Estimates, from a fitted model

For each compound: ML-estimated polycrystalline bulk modulus [GPa]; ML-estimated enthalpy of formation ΔH_f [eV/at.]; ML-estimated temperature of fusion [K]; ML-estimated Debye temperature θ_D [K]; ML-estimated Young's modulus [GPa]
Zr₂SAs₂ is 110, -1.37, 1970, 341, 130
BaY₂BeO₅ is 130, -3.56, 2107, 474, 180
Co3Mo3Ir is 270, -0.10, 1731, 410, 290
ordered GeS₀.₈Se₀.₂ is 38, -0.34, 874, 260, 52
Nb₀.₃₇Mo₀.₆₃ is 230, -0.09, 2570, 391, 240
B₂Ir₃ is 310, -0.20, 1780, 302, 260
F2 is 4.0, -0.22, 78.0, 157, 9
Ta₃Br₈ is 22, -1.03, 904, 149, 34
Sr2CrSe5 [C2/m] is 40, -1.30, 1212, 202, 48
Tl₂SeI₆ is 17, -0.26, 557, 104, 18
ruthenium monohydride is 260, 0.05, 1428, 523, 290
ReAs₂ [P2₁/c] is 170, -0.20, 1706, 419, 270
Zn0.2Be0.8Te is 61, -0.49, 1643, 301, 90
LiBrO3 [P63] is 30, -0.74, 566, 318, 47
LaSbS₄ is 43, -1.15, 1220, 242, 50
Co₄Sb₂O₉ is 170, -1.49, 1793, 466, 170
KCaNi₂F₇ [Fd-3m] is 73, -2.93, 1388, 421, 90
Ir4Sn5 is 160, -0.30, 1622, 246, 170
Cu₄V₂O₉ is 73, -1.55, 1266, 415, 100
In₀.₅₃₉Nb₂.₈₅V₀.₁₅Te₄ is 74, -0.54, 1600, 210, 90
Mg5CdAs is 45, -0.26, 908, 306, 60
O2PdSn is 140, -1.34, 1603, 348, 130
nickel metasilicate is 140, -2.38, 1771, 663, 200
Li2SeBr6 [Fm-3m] is 18, -0.86, 653, 165, 23